Learned estimates of DFT results (not simulated directly).

formula	method	remark	result
a-Ge–As–Te–Se (16 at.% Ge, 38 at.% As, 5 at.% Te and 41 at.% Se)	ML-HSE06	a learned potential made the glass	predicted electronic band gap ignoring tail states 1.94 eV
amorphous silicon lanthanum oxide (La/(Si+La) = 0.22)	ML-r²SCAN	a learned potential made the glass	predicted electronic band gap taking tail states into account 4.52 eV
amorphous Sb22Ga10Se68	ML-HSE06	a learned potential made the glass	predicted electronic band gap ignoring tail states 1.56 eV
amorphous Ge18Sb17Te53Se12	ML-r²SCAN+D3	a learned potential made the glass	predicted electronic band gap ignoring tail states 1.04 eV
a-Ga–Si–Sb–Te–Se (46 at.% Ga, 8 at.% Si, 11 at.% Sb, 17 at.% Te and 18 at.% Se)	ML-HSE06	a learned potential made the glass	predicted electronic band gap ignoring tail states 1.77 eV
amorphous Y59Si41 oxynitride with 16% N	ML-r²SCAN	a learned potential made the glass	predicted electronic band gap taking tail states into account 3.71 eV
amorphous Si73La10Mg9Ta8 oxide	ML-r²SCAN	a learned potential made the glass	predicted electronic band gap taking tail states into account 4.16 eV
amorphous S92Mg8 oxide	ML-HSE06	a learned potential made the glass	predicted electronic band gap taking tail states into account 5.37 eV
a-Te–Se (62 at.% Te and 38 at.% Se)	ML-r²SCAN+D3	a learned potential made the glass	predicted electronic band gap ignoring tail states 0.93 eV
a-Al-Si-Y-O-N (cation ratio Al:Si:Y = 47:31:22, N/(N+O) = 0.36)	ML-HSE06	a learned potential made the glass	predicted electronic band gap taking tail states into account 4.22 eV
amorphous Si60Y33Ta7 oxide	ML-HSE06	a learned potential made the glass	predicted electronic band gap taking tail states into account 5.54 eV
a-Ga–Ge–Sb (13 at.% Ga, 31 at.% Ge and 56 at.% Sb)	ML-r²SCAN+D3	a learned potential made the glass	predicted electronic band gap ignoring tail states 1.13 eV